Surrogate-model predictions

1. C (Fd-3m), P on C's site next to interstitial Li: ML-predicted HSE06 hybrid DFT Eb (isolated defects minus complex) for (P_C–Li_i)[2+] formed from P_C[+] + Li_i[+] -1.1 eV